Values estimated by a neural network (not first-principles results).

ML-DFT (r2SCAN) gives Si$_6$H$_{11}$SO$_3$ in P2$_1$ a non-SOC r2SCAN band gap of 4.4 eV.
ML-DFT (r2SCAN) gives strontium hafnium selenide in C2/m a non-SOC r2SCAN band gap of 1.1 eV.
ML-DFT (r2SCAN) predicts that AgBSe2 in I-42d has a non-SOC r2SCAN band gap of 2.0 eV.
ML-DFT (r2SCAN) predicts that PbLuAgSe3 in Cmcm has a non-SOC r2SCAN band gap of 1.5 eV.